{"formula": "ErSb2 (erbium antimonide)", "sg": "Imma", "xc": "ML-r²SCAN", "44 component of the elastic stiffness tensor in Voigt notation [GPa]": 29}